The following values are all machine-learning estimates of the named functional's results, rather than calculations or measurements. Some random noise has been added.

For an interface holding Si at 0.56 monolayer coverage between Be(0001) and rhombohedral MoB2-type MoB2(10-14) (remark: this method has passed no lab check, and failed one on pairs that react), the work of separation expected from ML-r2SCAN+rVV10 is 1.49 J/m².
ML-r2SCAN | vanadium at an interstitial site at the interface between BeAu and Si(111) (remark: an idealized interface) | interface segregation energy (referenced to the dopant inside the semiconductor, negative if the best interface site attracts it) | about -1.9 eV
Within ML-HSE06, the complex binding energy (sum of the two neutral formation energies minus that of the neutral pair) for an interstitial Pd atom captured by the V_Si defect in α-quartz SiO2 comes to about 7.60 eV.
The ML-r2SCAN number for the separation energy per unit area (after relaxation, impurity kept on the side that minimizes the energy) of the TiN(001)/rock salt-type MgO(110) interface after the addition of H at a dose of 4.0e14 cm^-2 (remark: not checked against measurements) is about 1.1 J/m2.
With the ML-HSE06 functional, the pair stabilization energy (energy saved by combining two neutral defects into a neutral complex) for the vanadium interstitial directly beside interstitial C in C (Fd-3m) works out to 5.1 eV.
Note on an interstitial Nb atom added to a single In2V defect in germanium: interstitial detachment energy (cost of moving the added interstitial far from the cluster, all species neutral) with ML-HSE06 is 2.4 eV.
For a system consisting of bulk 2H-WSe2 with interstitial Pd sitting right next to Cu substituting for W, the ML-HSE06 pairing energy (isolated neutral defects minus neutral pair, positive if bound) is about 1.6 eV.
The pair binding energy (neutral charge states, negative if unbound) that ML-HSE06 assigns to Ta substituting for In adjacent to the Mg_In substitutional defect in In2O3 is 3.2 eV.
Next is Si (Fd-3m) containing interstitial Pd attached to a vacant site bordered by three N in substitutional positions (remark: all defects neutral), where ML-HSE06 puts the interstitial-to-cluster binding energy at 1.9 eV.
When a single Sn atom replacing Ge with H on the Si sublattice as its nearest neighbour in SiGe, ordered as zinc blende (the real alloy is random) is treated with ML-HSE06, the pair stabilization energy (energy saved by combining two neutral defects into a neutral complex) is 0.48 eV.
The value we adopt for the ML-HSE06 pair binding energy of the nearest-neighbour pair of substitutional S and interstitial Ni in Ge (Fd-3m) (remark: all defects neutral) is 1.1 eV.
Applied to the Pd interstitial at an interface site in the EuSi2/Si(001) stack (remark: an idealized interface), ML-r2SCAN gives the segregation energy (energy change on moving the dopant from inside the semiconductor to its most stable interface site) as about -2.8 eV.
For a cluster of one Be substituted next to a vacancy in Si with an extra Mo atom between lattice sites attached (remark: all defects neutral), the interstitial-to-cluster binding energy at the ML-HSE06 level of theory is 2.94 eV.
This section concerns a single Au interstitial paired with Hf at a site normally held by Ge at nearest-neighbour distance in SiGe, ordered as zinc blende (the real alloy is random), whose pair binding energy (neutral charge states, negative if unbound) in ML-HSE06 is about 3.2 eV.
Entry for a pair of adjacent defects in SiGe comprising Na occupying one Ge site and the In_Si substitutional defect: ML-HSE06 complex binding energy (sum of the two neutral formation energies minus that of the neutral pair) = 0.8 eV.
For interstitial F added to a single Te2V defect in silicon (remark: all defects neutral), the interstitial trapping energy at the ML-HSE06 level of theory is 2.5 eV.
